{"formula": "Zr4CuGe", "sg": "I422", "xc": "ML-r2SCAN meta-GGA", "universal anisotropy index A^U": 0.93}
{"formula": "CsCuGd2S4", "sg": "No. 63", "xc": "ML-r2SCAN meta-GGA", "universal anisotropy index A^U": 0.278}